These calculated values have been blurred a little, so none is exact.

The approximate HSE06 functional places the charge-state transition level (−2/0) under the CBM for a complex of Si replacing Zr and Mg replacing Zr (Si_Zr–Mg_Zr) in monoclinic zirconium oxide (P21/c) (remark: the host may rearrange around Mg_Zr–Si_Zr(0)) at 3.57 eV.
[approximate r2SCAN+rVV10 with HSE06 band edges] The Ev(HfNBr) - Ev(MgBr2) for MgBr2/HfNBr bilayer (remark: this method failed a lab check: barrier for holes) is about 1.07 eV.
If you need the n-type barrier height for the Fe(110)–AlF3(11−20) interface, approximate r2SCAN+rVV10 with HSE06 band edges gives about 3.49 eV.
Property: metastable charge-state transition level (+4/+5) referenced to the VBM; system: a complex of Y replacing Hf and C replacing O (Y_Hf–C_O) in hafnium dioxide (HfO2) (Pca21) (remark: the host may rearrange around C_O–Y_Hf(+5); C_O–Y_Hf(+5) may not be converged); approximate r2SCAN value: about 2.2 eV.
For a substitutional antimony impurity at the amorphous-Ti0.50Si0.50-on-Si contact (sample 11, atomic plane 2, Si site 4, first shell of 3 Ti and 2 Si), the segregation energy with respect to a bulk site expected from approximate r2SCAN (Ansatz, unrelaxed, k points: 2, spin orbit: False) is -1.80 eV.
Approximate r2SCAN with HSE06 band edges p-type barrier height for Zr3Si2/Si(100), with segregated S (remark: this method failed its lab check): 1.16 eV.
With approximate r2SCAN, the E_seg per defect for a (11-22) grain boundary in Ru with S in hole 2 and its roomy atom taken out is about -1.62 eV.
Approximate HSE06 puts the pairing energy for neutral defects (positive = bound) for a complex of a H interstitial and O replacing C (H_i–O_C) in 3C-carborundum (F-43m) at about 2.20 eV.
Entry for interstitial As diffusion in bixbyite yttrium(III) oxide (3+ charge state): approximate r2SCAN energy barrier for three-dimensional migration = 1.91 eV.
The approximate r2SCAN+rVV10 with HSE06 band edges prediction for the Ec(SnSe2) - Ec(CdI2) of SnSe2/CdI2 bilayer is about -1.55 eV.
